Machine-learning estimates, not calculations

- InGaZnO4 (P2/m), nearest-neighbor La(Zn)–Ge(Zn) pair, ordered alloy: ML-estimated hybrid DFT (HSE06) E_bind for (Ge(Zn)-La(Zn))^+1 from Ge(Zn)^+2 + La(Zn)^+1 + 2 e⁻ (positive if bound) -0.46 eV
- sinoite (Si2N2O), interstitial vanadium neighboring a boron atom occupying a silicon lattice site: ML-estimated hybrid DFT (HSE06) E_bind for neutral pair from neutral constituents (positive if bound) 4.78 eV
- wurtzite AlN (P63mc), Na on Al's site next to interstitial O: estimated hybrid DFT (HSE06) E_bind for (Na(Al)-O(i))^+1 from Na(Al)^+1 + O(i)^0 (positive if bound) 1.51 eV
- zinc-blende GaSb (F-43m), nearest-neighbor F(i)–Cr(i) pair: ML-hybrid DFT (HSE06) E_bind for (Cr(i)-F(i))^+1 from Cr(i)^+2 + F(i)^-1 (positive if bound) 0.74 eV
- diamond cubic Si (Fd-3m), Zn on Si's site next to interstitial Mn: ML-estimated hybrid DFT (HSE06) E_bind for neutral pair from neutral constituents (positive if bound) 2.65 eV
- alpha-Al2O3 (R-3c), nearest-neighbor W(Al)–Cu(Al) pair: ML-estimated hybrid DFT (HSE06) E_bind for neutral pair from neutral constituents (positive if bound) 5.35 eV
- rutile (TiO2), nearest-neighbor H(i)–I(O) pair: surrogate hybrid DFT (HSE06) E_bind for Fermi energy at mid-gap (positive if bound) 0.05 eV
- zinc-blende InP, nearest-neighbor F(i)–V(P) pair: ML-estimated hybrid DFT (HSE06) E_bind for Fermi energy at the conduction band edge (positive if bound) 0.83 eV